ML-HSE06, on the structure from r2SCAN predicts that AgGdGe2O6 (P21/m) has an ε∞ (HSE06) of 3.56.

ML-r2SCAN0 predicts that RbSc3F10 (P21/m) has a high-frequency relative permittivity of 2.19.

ML-DFT (r2SCAN) gives Sn10Mg10As15P3N2 (C2) a r2SCAN-calculated ε_inf of 9.9.

ML-hybrid DFT (HSE06) predicts that Mn5P3O12F11 (P-1) has a high-frequency relative permittivity of 3.28.

ML-hybrid DFT (HSE06) predicts that BPPb2Cl8F6 (I4/mmm) has a high-frequency relative permittivity of 2.84.

ML-hybrid DFT (HSE06) predicts that MnPb2TeO6 (Fm-3m) has a high-frequency relative permittivity of 5.27.

ML-hybrid DFT (HSE06) predicts that HgLaO2 (R-3m) has a high-frequency relative permittivity of 4.37.

ML-DFT (r2SCAN) gives HgAg4Sc2Y2S9 (P1) a high-frequency relative permittivity of 7.61.

ML-r2SCAN and r2SCAN+rVV10 predicts that CsScO2 (I-42d) has a high-frequency relative permittivity of 3.25.

ML-hybrid DFT (HSE06) gives HfTlLiO3 (C2/c) a high-frequency relative permittivity of 4.60.

ML-DFT (r2SCAN) gives VAgO3 (Pbcm) a high-frequency relative permittivity of 5.20.

ML-PBEsol+U predicts that Cs3MnO3 (P-1) has a high-frequency relative permittivity of 3.99.

ML-DFT (r2SCAN) predicts that VHfSb2O9 (P-3m1) has a high-frequency relative permittivity of 4.64.

ML-DFT (r2SCAN) predicts that Mo2LuKO8 (Pbcn) has a high-frequency relative permittivity of 3.31.

ML-hybrid DFT (HSE06) gives ZnAgLaF6 (P42nm) a high-frequency relative permittivity of 2.31.

ML-DFT (r2SCAN) predicts that Ag7Ca4NaGe4Te4Se12 (Cm) has a high-frequency relative permittivity of 7.56.

ML-hybrid DFT (HSE06) predicts that Mg2SnSiAs4 (I-4) has a high-frequency relative permittivity of 8.8.

ML-hybrid DFT (HSE06) predicts that AgFe3AlS5 (P1) has a high-frequency relative permittivity of 6.22.

ML-hybrid DFT (HSE06) predicts that GaAgS2 (P-4m2) has a high-frequency relative permittivity of 5.83.

ML-hybrid DFT (HSE06) gives Gd3WO6(BO3) (P63) a high-frequency relative permittivity of 3.97.

ML-r2SCANh predicts that W2ZrO8 (P213) has a high-frequency relative permittivity of 3.31.

ML-DFT (r2SCAN) gives CaLuScTe4 (P21) a r2SCAN-calculated ε_inf of 8.4.

ML-hybrid DFT (HSE06) predicts that GaB3N4 (P-43m) has a high-frequency relative permittivity of 4.74.

ML-r2SCAN+U and HSE06 gives Ni2ZrMoO6 (P21/c) a high-frequency relative permittivity of 5.76.

ML-r2SCANh gives Re2SrBa2N6 (C2/m) a high-frequency relative permittivity of 4.73.

ML-DFT (r2SCAN) gives K2CaC2O6 (R-3m) a high-frequency relative permittivity of 2.45.

ML-r2SCAN+U and HSE06 predicts that SrCaMnTiO6 (P21/m) has a high-frequency relative permittivity of 5.93.

ML-hybrid DFT (HSE06) predicts that Sn3Ga2AlF21 (P1) has a high-frequency relative permittivity of 2.16.

ML-hybrid DFT (HSE06) gives TiSmNaO4 (P4/nmm) a high-frequency relative permittivity of 3.87.

ML-r2SCAN and r2SCAN+rVV10 predicts that BaGa2GeSe6 (P1) has a high-frequency relative permittivity of 6.46.

ML-r2SCAN+U and HSE06 gives GaCoO3 (Pna21) a high-frequency relative permittivity of 5.17.

ML-DFT (r2SCAN) gives VRaSi2O7 (I4/mmm) a r2SCAN-calculated ε_inf of 3.20.